Surrogate-model predictions

We ran surrogate r2SCAN+rVV10 on tantalum carbide (100) (Fm-3m) deposited on scandium dodecaboride (111) (Fm-3m) and found that its work of separation is 3.15 J/m².